Estimated by a model fitted to DFT

{"formula": "zinc-blende Si0.5Ge0.5", "sg": "F-43m, #216", "case": "P–Cu defect pair (P_Si–Cu_i), ordered mixed crystal", "xc": "ML-estimated HSE", "remark": "shallow levels aren't counted", "(0/2+) transition level below the conduction band [eV]": 0.54}
{"formula": "HfO2", "sg": "P21/c", "case": "Au migration by the interstitial mechanism, monoclinic, charge +2", "xc": "ML-estimated r²SCAN", "migration barrier [eV]": 3.27}
{"formula": "aluminum nitride (AlN)", "case": "As–Fe defect pair (As_N–Fe_Al)", "xc": "ML-HSE", "complex binding energy for As_N^3+ + Fe_Al^1+ -> (As_N–Fe_Al)^4+ (energy cost of separating the pair) [eV]": 0.92}
{"formula": "theta-alumina", "case": "Mg–Te defect pair (Mg_Al–Te_O)", "xc": "ML-estimated HSE", "remark": "shallow levels aren't counted", "(1+/2+) double donor level above the valence band [eV]": 1.2}
{"formula": "tetragonal SrTiO3", "sg": "I4/mcm", "case": "Zr on Sr's site next to Zr on Sr's site", "xc": "estimated HSE", "complex binding energy for E_F = E_v + E_g/2 (energy cost of separating the pair) [eV]": 0.09}
{"formula": "ordered Hf0.5Zr0.5O2", "sg": "Pc, #7", "case": "Li–Y defect pair (Li_Hf–Y_Zr), ordered mixed crystal", "xc": "ML-estimated HSE", "complex binding energy for Fermi level at the host's own trapped hole's level (energy cost of separating the pair) [eV]": 1.06}
{"formula": "tungstenite (tungsten disulfide)", "sg": "P63/mmc, #194", "case": "B–N defect pair (B_W–N_S)", "xc": "ML-predicted HSE", "remark": "shallow levels aren't counted", "(3-/2-) triple acceptor level below the conduction band [eV]": 0.33}
{"formula": "rhombohedral perovskite lanthanum aluminate", "case": "Lu–W defect pair (Lu_Al–W_La)", "xc": "surrogate HSE", "complex binding energy for Lu_Al^0 + W_La^3+ -> (Lu_Al–W_La)^3+ (energy cost of separating the pair) [eV]": 0.35}